Estimated by a model fitted to DFT

1. silicon, nearest-neighbor pair of Pt in place of one Si atom and Mg on the Si site: ML-estimated HSE06 binding energy of the pair in charge state -1 1.67 eV
2. beta-Ga2O3 [C2/m], first-neighbour pair formed by the Sr-on-Ga substitution and Mn substituting for Ga: ML-predicted HSE06 binding energy (positive if they attract) (Mn_Ga(-1) + Sr_Ga(-1) → Mn_Ga–Sr_Ga(-2)) -0.44 eV
3. 4H-SiC [P63mc], complex of B substituting for Si and Sb replacing a Si atom: ML-estimated HSE06 complex binding energy for total charge 0 0.62 eV
4. aluminum nitride (AlN), interstitial vanadium diffusion, q=+1: ML-predicted HSE06 migration barrier 2.06 eV
5. wurtzite GaN, nearest-neighbor pair of a Mn atom occupying a Ga site and Fe on the Ga site: ML-predicted HSE06 Fermi-level-dependent binding energy at the conduction band's bottom -0.22 eV
6. InGaZnO4 [P2/m], nearest-neighbor pair of an O_i interstitial and a phosphorus atom occupying an oxygen site, an ordered alloy: estimated HSE06 (remark: shallow levels aren't counted) E(+5/+3) − E_VBM 0.66 eV
7. ferroelectric orthorhombic HfO2, Be_Hf-Li_i pair: ML-HSE06 binding energy of the -3 complex 0.7 eV
8. baddeleyite (ZrO2), complex of substitutional Mg on the Zr site and B at a site normally held by Zr at nearest-neighbour separation: ML-predicted HSE06 binding energy of the 0 complex 1.28 eV